Ti2O9N2 (space group #2), (10-1) surface by ML-r2SCAN+U → isotropic part of the surface stress tensor (positive for tension) 0.30 N/m
Ba2Na3Te12C18 (space group P2/m), (001) surface by ML-r2SCAN → isotropic part of the surface stress tensor (positive for tension) 0.04 N/m
Zn2Ir2Sr (space group #139), (101) surface by ML-r2SCAN → isotropic part of the surface stress tensor (positive for tension) 1.29 N/m
Ti5UP3 (space group #11), (10-1) surface by ML-r2SCAN → isotropic part of the surface stress tensor (positive for tension) 1.34 N/m
Pt2Mg (space group #194), (10-10) surface by ML-r2SCAN → isotropic part of the surface stress tensor (positive for tension) 1.54 N/m
Rh3P (space group #86), (001) surface by ML-r2SCAN → isotropic part of the surface stress tensor (positive for tension) 2.29 N/m
Sr2CdGeSe2Te2 (space group C2), (001) surface by ML-r2SCAN → isotropic part of the surface stress tensor (positive for tension) 0.18 N/m
Y5GeS4 (space group #12), (11-1) surface by ML-r2SCAN → isotropic part of the surface stress tensor (positive for tension) 1.22 N/m
Si5SbSe5 (space group C2/m), (001) surface by ML-r2SCAN → isotropic part of the surface stress tensor (positive for tension) 0.04 N/m
RhGa2Cr4 (space group #63), (001) surface by ML-r2SCAN → isotropic part of the surface stress tensor (positive for tension) 0.94 N/m
SnP10 (space group #2), (011) surface by ML-r2SCAN+rVV10 → isotropic part of the surface stress tensor (positive for tension) 0.12 N/m
SnRh2La5 (space group #8), (001) surface by ML-r2SCAN → isotropic part of the surface stress tensor (positive for tension) 0.46 N/m
Pt35Bi4Ni21U7Y (space group #82), (121) surface by ML-r2SCAN → isotropic part of the surface stress tensor (positive for tension) 2.14 N/m
NdKSe2 (space group #166), (10-14) surface by ML-r2SCAN+rVV10 → isotropic part of the surface stress tensor (positive for tension) 0.49 N/m
TlCsGeF6 (space group #149), (0001) surface by ML-r2SCAN → isotropic part of the surface stress tensor (positive for tension) -0.05 N/m
Rb2GeO3 (space group C2/c), (101) surface by ML-r2SCAN → isotropic part of the surface stress tensor (positive for tension) 0.45 N/m
CSi (space group #198), (110) surface by ML-r2SCAN → isotropic part of the surface stress tensor (positive for tension) -0.35 N/m
Pd7Nb6 (space group #166), (01-12) surface by ML-r2SCAN → isotropic part of the surface stress tensor (positive for tension) 1.86 N/m
Rh2SiBi (space group #26), (001) surface by ML-r2SCAN → isotropic part of the surface stress tensor (positive for tension) 0.82 N/m
La10S19 (space group #86), (001) surface by ML-r2SCAN → isotropic part of the surface stress tensor (positive for tension) 2.19 N/m
Ga4Cu6WO12 (space group P42/mnm), (100) surface by ML-r2SCAN → isotropic part of the surface stress tensor (positive for tension) 0.38 N/m
Pt4Ti2Fe (space group #12), (110) surface by ML-r2SCAN → isotropic part of the surface stress tensor (positive for tension) 2.15 N/m
Na6Hf2V4Se9S3 (space group C2/m), (110) surface by ML-r2SCAN+rVV10 → isotropic part of the surface stress tensor (positive for tension) 0.25 N/m
Al2BaSiSe4 (space group #23), (010) surface by ML-r2SCAN+rVV10 → isotropic part of the surface stress tensor (positive for tension) 0.50 N/m
InPd6Hf (space group #123), (101) surface by ML-r2SCAN → isotropic part of the surface stress tensor (positive for tension) 1.56 N/m
BaZnTi2N4 (space group P6122), (0001) surface by ML-r2SCAN → isotropic part of the surface stress tensor (positive for tension) 0.45 N/m
Mg2As2O7 (space group P21/c), (010) surface by ML-r2SCAN → isotropic part of the surface stress tensor (positive for tension) 1.20 N/m
Ag5(AsO4)Cr (space group P4/nmm), (100) surface by ML-r2SCAN → isotropic part of the surface stress tensor (positive for tension) 0.15 N/m
Ca2Pb2EuCu3O8 (space group P4/mmm), (001) surface by ML-r2SCAN → isotropic part of the surface stress tensor (positive for tension) 0.62 N/m
SrBi2As2 (space group I4/mmm), (101) surface by ML-r2SCAN → isotropic part of the surface stress tensor (positive for tension) 0.61 N/m
Zr3PN (space group #63), (100) surface by ML-r2SCAN → isotropic part of the surface stress tensor (positive for tension) 1.26 N/m
Ir2Ga5Ti5Sc2 (space group #25), (015) surface by ML-r2SCAN → isotropic part of the surface stress tensor (positive for tension) 1.54 N/m